InGaAs$_2$(001)–WP$_2$ interface by ML-r2SCAN with HSE06 band edges (remark: this method failed a lab check) => electron barrier -0.01 eV